Formula; Method; Remark; Work of separation [J/m2]
bilayer YCl3; ML-r2SCAN+rVV10; this method failed a lab check; 0.15